Machine-learning estimates, not calculations

According to ML-predicted r2SCAN+rVV10, YScO$_3$(100) with a cubic GaN(110) overlayer has an ideal work of separation of 2.02 J m-2.

At the ML-predicted r2SCAN+rVV10 level, LuS(100) with a TaAs$_2$(20$\bar{1}$) overlayer shows an ideal work of separation of 2.03 J m-2.

At the ML-predicted r2SCAN+rVV10 level, Mo$_5$Si$_3$(101) with a ZrGe(010) overlayer shows an ideal work of separation of 3.24 J m-2.

At the ML-predicted r2SCAN+rVV10 level, δ-NbN(100) with a LuPd(111) overlayer shows an ideal work of separation of 1.88 J m-2.

At the ML-predicted r2SCAN+rVV10 level, Mg$_4$Nb$_2$O$_9$(0001) with a SrO(100) overlayer shows an ideal work of separation of 1.3 J m-2.

At the ML-predicted r2SCAN+rVV10 level, ZrW$_2$(110) with an YMg(110) overlayer shows an ideal work of separation of 3.49 J m-2.

At the ML-predicted r2SCAN+rVV10 level, hexagonal CdSe(0001)A with a B(10$\bar{1}$1) overlayer shows an ideal work of separation of 1.68 J m-2.

According to ML-predicted r2SCAN+rVV10, Sc$_2$Si$_2$O$_7$(110) with a MoC(10$\bar{1}$0) overlayer (remark: this method failed a lab check: work of separation) has an ideal work of separation of 0.72 J m-2.

According to ML-predicted r2SCAN+rVV10, Li$_2$AgSb(100) with a ZrRh$_3$(111) overlayer (remark: this method failed a lab check: work of separation) has an ideal work of separation of 2.25 J m-2.

At the ML-predicted r2SCAN+rVV10 level, R-3m BaGeF6(10-10) on P42/nmc ZrO2(001) shows an ideal work of separation of 0.43 J m-2.

At the ML-predicted r2SCAN+rVV10 level, monoclinic HfZrO$_4$(001) [ferroelectric hafnia (100)] with a WS$_2$(0001) overlayer shows an ideal work of separation of 0.35 J m-2.

At the ML-predicted r2SCAN+rVV10 level, cubic SrZrO$_3$(100) with a NdSe$_2$(100) overlayer shows an ideal work of separation of 1.09 J m-2.

At the ML-predicted r2SCAN+rVV10 level, La$_2$BiO$_2$(103) with a Dy(10$\bar{1}$1) overlayer shows an ideal work of separation of 1.75 J m-2.

At the ML-predicted r2SCAN+rVV10 level, HoHg(100) with a ZrGe(010) overlayer shows an ideal work of separation of 2.76 J m-2.

According to ML-predicted r2SCAN+rVV10, Pnma BaBr2(001) on Fm-3m PbS(111) has an ideal work of separation of 0.3 J m-2.

At the ML-predicted r2SCAN+rVV10 level, SnF$_3$(111) with a 6H SiC(0001)B overlayer shows an ideal work of separation of 1.81 J m-2.